Estimated by a model fitted to DFT

estimated r²SCAN+rVV10 predicts that a Ni3Si(110) [Pm-3m]/PtAl(110) [P2_13] stack has a work of separation W_sep of 4.26 J/m2. estimated r²SCAN+rVV10 predicts that a MoP2(111) [Cmc2_1]/Re(10-10) [P6_3/mmc] stack has a work of separation W_sep of 4.06 J/m2.